Machine-learning estimates, not calculations

hexagonal WN(101̄0)/tetragonal Ta₂B(001) stack
functional: ML-predicted r2SCAN+rVV10
work of separation: 4.24 J/m²

orthorhombic BaPdS₂(010)/orthorhombic GeS(100) stack
functional: ML-predicted r2SCAN+rVV10
work of separation: 0.46 J/m²

Pm-3m LaSn3(111) on I41/amd Sn(110)
functional: ML-predicted r2SCAN+rVV10
work of separation: 1.21 J/m²

Pm-3m PdCu3(110) on P4/nmm SnO(001)
functional: ML-predicted r2SCAN+rVV10
remark: this method failed a lab check: work of separation
work of separation: 1.64 J/m²

Fd-3m HfMo2(111) on F-43m BeSe(110)
functional: ML-predicted r2SCAN+rVV10
remark: this method failed a lab check: work of separation
work of separation: 1.96 J/m²

Ca(001) on MgSiN2(100) (β-NaFeO2 structure)
functional: ML-predicted r2SCAN+rVV10
remark: this method failed its lab check
work of separation: 1.77 J/m²

Pm-3m PrMg(100) on P6/mmm YCu5(10-10)
functional: ML-predicted r2SCAN+rVV10
work of separation: 2.31 J/m²

orthorhombic Nb₂C(011)/orthorhombic Cr₃C₂(100) stack
functional: ML-predicted r2SCAN+rVV10
work of separation: 4.48 J/m²

hexagonal Cd(101̄0)/orthorhombic BaCl₂(001) stack
functional: ML-predicted r2SCAN+rVV10
remark: this method failed a lab check: work of separation
work of separation: 0.36 J/m²

tetragonal Si₃Ge(112) [diamond structure (110)]/hexagonal AlN(112̄0) stack
functional: ML-predicted r2SCAN+rVV10
work of separation: 2.24 J/m²

I4/mmm Pt2Si(101) on P6/mmm YSi2(10-11)
functional: ML-predicted r2SCAN+rVV10
work of separation: 2.31 J/m²

tetragonal Sr₂TiO₄(001)/orthorhombic PtGeSe(100) stack
functional: ML-predicted r2SCAN+rVV10
work of separation: 0.84 J/m²

Rh(111) on TiO2(101) (anatase structure)
functional: ML-predicted r2SCAN+rVV10
remark: this method failed a lab check: a work of adhesion's change between two substrates
work of separation: 1.2 J/m²

P-Ti₃AlC(100)/tetragonal AgLaOS(001) stack
functional: ML-predicted r2SCAN+rVV10
remark: this method failed a lab check: work of separation
work of separation: 2.58 J/m²

tetragonal CoPt(101)/orthorhombic Pd₂B(101) stack
functional: ML-predicted r2SCAN+rVV10
work of separation: 3.3 J/m²

body-centered cubic Li(100)/monoclinic BiVO₄(010) stack
functional: ML-predicted r2SCAN+rVV10
remark: this method failed a lab check: work of separation
work of separation: 2.1 J/m²